This document contains no calculations or measurements, only machine-learned estimates of what each named method would give. Some random noise has been added.

In estimated HSE06, the neutral-pair binding energy associated with a single Se atom replacing O directly beside Zr at a site normally held by La in La2O3 (P-3m1) is about 0.5 eV.
For the nearest-neighbour pair of Se occupying one O site and one Pd atom in place of a host Ti atom in anatase TiO2, the binding energy (neutral pair relative to its separate neutral parts, positive if bound) at the estimated HSE06 level of theory is 1.9 eV.
The estimated HSE06 functional places the pair binding energy (energy of the isolated neutral defects minus that of the neutral pair) for Cr at a site normally held by Hf immediately neighbouring the B_Hf substitutional defect in polar orthorhombic HfO2 at 0.6 eV.
The estimated HSE06 result for the defect-pair binding energy (all species neutral, positive for attraction) of In0.5Ga0.5As, with In and Ga in alternate (001) planes (the real alloy is mostly random) with one Zr atom in an interstitial position sitting right next to substitutional Au on the Ga site is 1.7 eV.
For a system consisting of an extra Sc atom between lattice sites adjacent to an interstitial Mo atom in Cu2O (Pn-3m), the estimated HSE06 pair binding energy (energy of the isolated neutral defects minus that of the neutral pair) is 1.8 eV.
Going by estimated HSE06, the binding energy (drop in energy from two distant neutral defects to one neutral pair) for one Na atom in an interstitial position immediately neighbouring W at an interstitial site in fluorite CeO2 should be 0.8 eV.
Note that the estimated HSE06 pairwise binding energy for the centre in Hf0.5Zr0.5O2 in hafnia's polar orthorhombic form, with Hf and Zr in alternate (001) planes resulting from the capture of an extra Au atom between lattice sites by an empty Zr lattice site (remark: all defects neutral) is 8.02 eV.
If you need the binding energy (energy released when two neutral defects form a neutral pair) for the Pd_Zn substitutional defect next to a single Na interstitial in ZnO, estimated HSE06 gives 2.43 eV.
Modelling the nearest-neighbour pair of a single Sb atom replacing O and the Pt interstitial in Al2O3 (R-3c) with estimated HSE06, one finds that the neutral binding energy (referenced to the two isolated neutral defects, positive if pairing is favoured) is 6.6 eV.
If estimated HSE06 is used for interstitial Pd and Ta at a site normally held by Si on neighbouring sites in hafnon, HfSiO4, the resulting binding energy (energy released when two neutral defects form a neutral pair) is 1.27 eV.
